Machine-learning estimates, not calculations

formula & method & remark & W$_{sep}$ [J m-2] \\
\hline
PdAs$_{2}$(100) (Pa$\bar{3}$)/BaZrO$_{3}$(100) (Pm$\bar{3}$m) stack & surrogate r2SCAN+rVV10 & this method failed a lab check: work of separation & 0.84 \\
KCl(001) covered by Fe(110) & surrogate r2SCAN+rVV10 & this method failed a lab check: a work of adhesion's change between two substrates & 0.44 \\
Cmcm TiSi2(021) on C2/m Sc2Si2O7(110) & surrogate r2SCAN+rVV10 & this method failed a lab check: work of separation & 0.64 \\
Pm-3m TiRu(100) on R-3m HgIn(11-20) & surrogate r2SCAN+rVV10 & - & 3.17 \\